A fitted model's guesses (not calculations):

We ran ML-r2SCAN on AgSrAsO4 (P6_3) and found that its optical permittivity ε_opt is 3.32.
When the fcc Pd(111)/rhombohedral Sb2Te2Se(0001) interface is calculated with ML-r2SCAN+rVV10 with HSE06 band edges (remark: this method failed a lab check), the Schottky barrier Φ_n is -0.05 eV.
When dilute-limit Ge incorporation in Nb is calculated with ML-r2SCAN, the ΔH_sol (elemental solute reference) is -1.02 eV.
When Sr3Ca3Sb2N2 (P6_3/mmc) is calculated with ML-r2SCAN, the formation energy from the elements is -1.19 eV per atom.
We ran ML-r2SCAN+rVV10 with HSE06 band edges on the hexagonal LaZn5(11-21)/spinel ZnRh2O4(111) interface (remark: this method failed a lab check) and found that its Schottky barrier Φ_n is 0.87 eV.
We ran ML-r2SCAN+rVV10 on ZrP2Se6 (R3) and found that its formation energy from the elements is -0.60 eV per atom.
We ran ML-HSE06 on v_{Cu} in Cu2CdGeTe2S2 (C2) (remark: further charges may be stable) and found that its (-1/0) thermodynamic transition level above the valence band edge is 0.04 eV.
We ran ML-r2SCAN+rVV10 on 1L-BiOBr contacted by NiSi2(110) and found that its unrelaxed interfacial cleavage energy is 0.29 J m⁻².